Estimated by a model fitted to DFT

Calculations on La on Zn's site next to interstitial vanadium (V, which isn't a vacancy) in wurtzite ZnO (space group P63mc) with surrogate HSE06 hybrid DFT (remark: shallow levels aren't counted) yield a transition level ε(4+/3+) measured from the VBM of 0.77 eV.
Calculations on diffusion of interstitial Al in SiGe (space group F-43m) (ordered zinc-blende, neutral) with surrogate r2SCAN meta-GGA yield a migration barrier of 1.38 eV.
With ML-predicted HSE06 hybrid DFT, we obtain for the Li–N complex (Li_{i}–N_{i}) in tetragonal rutile SnO2 a binding energy of the complex for (Li_{i}-N_{i}) (q = +1) from Li_{i} (q = +1) + N_{i} (q = 0) (energy cost of separating the pair) of 0.42 eV.
Calculations on the Ba–C complex (Ba_{Al}–C_{Al}) in α-Al2O3 (space group R-3c) with ML-predicted HSE06 hybrid DFT yield a binding energy of the complex for (Ba_{Al}-C_{Al}) (q = -2) from Ba_{Al} (q = -1) + C_{Al} (q = -1) (energy cost of separating the pair) of 0.82 eV.
Calculations on the Fe–Te complex (Fe_{Al}–Te_{As}) in AlAs with ML-HSE06 hybrid DFT yield a binding energy of the complex for (Fe_{Al}-Te_{As}) (q = 0) from Fe_{Al} (q = -1) + Te_{As} (q = +1) (energy cost of separating the pair) of 0.74 eV.
With ML-predicted HSE06 hybrid DFT, we obtain for the C–P complex (C_{O}–P_{Ga}) in β-Ga2O3 (space group C2/m) a binding energy of the complex for neutral pair from neutral constituents (energy cost of separating the pair) of 2.62 eV.
Calculations on the Al–Li complex (Al_{Si}–Li_{i}) in quartz (SiO2) (space group P3_221) with ML-predicted HSE06 hybrid DFT (remark: shallow levels aren't counted) yield a transition level ε(0/2-) measured from the VBM of 7.54 eV.
Calculations on Ta on Zr's site next to interstitial Co in monoclinic ZrO2 (space group P21/c) with ML-estimated HSE06 hybrid DFT (remark: shallow levels aren't counted) yield a transition level ε(2+/+) measured down from the CBM of 1.47 eV.
With ML-HSE06 hybrid DFT, we obtain for the Cl–La complex (Cl_{N}–La_{B}) in hexagonal BN a binding energy of the complex for neutral pair from neutral constituents (energy cost of separating the pair) of 1.95 eV.
Calculations on Al migration by the vacancy mechanism in InP (space group F-43m) (zinc-blende, on In's site, paired with a vacancy of In, charge -3) with ML-predicted HSE06 hybrid DFT yield a migration barrier of 2.31 eV.
Calculations on Ag on Y's site next to W on Y's site in cubic Y2O3 (space group Ia-3) with surrogate HSE06 hybrid DFT (remark: shallow levels aren't counted) yield a transition level ε(+/0) measured down from the CBM of 2.79 eV.
Calculations on Zn on C's site next to interstitial Ni in 3C-SiC (space group F-43m) with ML-predicted HSE06 hybrid DFT yield a binding energy of the complex for neutral pair from neutral constituents (energy cost of separating the pair) of 1.73 eV.
Calculations on P on O's site next to Si on O's site in cubic Sc2O3 (space group Ia-3) with ML-predicted HSE06 hybrid DFT yield a binding energy of the complex for (P_{O}-Si_{O}) (q = -3) from P_{O} (q = -1) + Si_{O} (q = -2) (energy cost of separating the pair) of 0.05 eV.
Calculations on the La–Ti complex (La_{Cu}–Ti_{Cu}) in cuprite Cu2O with ML-estimated HSE06 hybrid DFT yield a binding energy of the complex for (La_{Cu}-Ti_{Cu}) (q = +1) from La_{Cu} (q = 0) + Ti_{Cu} (q = +1) (energy cost of separating the pair) of 0.42 eV.
With ML-estimated HSE06 hybrid DFT, we obtain for the In–C complex (In_{Ge}–C_{i}) in Ge a binding energy of the complex for (In_{Ge}-C_{i}) (q = -1) from In_{Ge} (q = -1) + C_{i} (q = 0) (energy cost of separating the pair) of 0.47 eV.
Calculations on the Ca–vacancy complex (Ca_{Zn}–V_{Zn}) in cubic ZnS with ML-HSE06 hybrid DFT yield a binding energy of the complex for (Ca_{Zn}-V_{Zn}) (q = +1) from Ca_{Zn} (q = 0) + V_{Zn} (q = +1) (energy cost of separating the pair) of 0.49 eV.
With estimated HSE06 hybrid DFT, we obtain for B on Si's site next to interstitial Cr in Si2N2O (space group Cmc21) (remark: shallow levels aren't counted) a transition level ε(0/-) measured from the VBM of 4.8 eV.
With ML-predicted r2SCAN meta-GGA, we obtain for V_{N}-mediated Bi_{N} diffusion in ZrN (space group Fm-3m) (rock-salt) a migration barrier of 4.03 eV.
Calculations on the Lu–N complex (Lu_{Hf}–N_{O}) in monoclinic HfO2 (space group P2_1/c) with surrogate HSE06 hybrid DFT yield a binding energy of the complex for neutral pair from neutral constituents (energy cost of separating the pair) of 1.63 eV.
Calculations on the P–Sc complex (P_{Se}–Sc_{W}) in 2H-WSe2 with ML-HSE06 hybrid DFT (remark: shallow levels aren't counted) yield a transition level ε(-/2-) measured from the VBM of 0.86 eV.
Calculations on Bi migration by the interstitial mechanism in TiO2 (space group I41/amd) (anatase, charge +5) with surrogate r2SCAN meta-GGA yield a migration barrier of 1.97 eV.
Calculations on diffusion of interstitial W in GaSb (+2 charge state) with ML-predicted HSE06 hybrid DFT yield a migration barrier of 1.33 eV.
With ML-estimated HSE06 hybrid DFT, we obtain for the F–Na complex (F_{N}–Na_{Ga}) in GaN (remark: shallow levels aren't counted) a transition level ε(+/0) measured from the VBM of 0.3 eV.
Calculations on Ga on Zn's site next to interstitial N in ZnTe (space group F-43m) with surrogate HSE06 hybrid DFT (remark: shallow levels aren't counted) yield a transition level ε(+/0) measured from the VBM of 0.06 eV.